Surrogate-model predictions

the Pb3O4(110)/ThO2(111) interface was studied in estimated r2SCAN+rVV10, where its work of separation equals 0.56 J/m².
Pm-3m KMgF3(100) on C2/c SrGa4O7(100) was studied in estimated r2SCAN+rVV10, where its work of separation equals 1.05 J/m².
Be(0001) on NaCl(110) (rock salt structure) was studied in estimated r2SCAN+rVV10 (remark: this method failed a lab check: a work of adhesion's change between two substrates), where its work of separation equals 0.41 J/m².
Within estimated r2SCAN+rVV10, the Ti5Te4(110)/Pt2Ge3(100) interface is found to have a work of separation of 1.54 J/m².
Within estimated r2SCAN+rVV10, the Cu3Au(110)/Sc2Se3(001) interface (remark: this method failed a lab check: work of separation) is found to have a work of separation of 1.36 J/m².
the LiPd(0001)/Bi2Te2Se(0001) interface was studied in estimated r2SCAN+rVV10 (remark: this method failed a lab check: work of separation), where its work of separation equals 1.32 J/m².
the δ-NbN(100)/CdTe(100) interface was studied in estimated r2SCAN+rVV10 (remark: this method failed a lab check: work of separation), where its work of separation equals 0.63 J/m².
Within estimated r2SCAN+rVV10, the TaP(001)/ScAlN2(010) [wurtzite (10-10)] interface (remark: this method failed a lab check: work of separation) is found to have a work of separation of 2.93 J/m².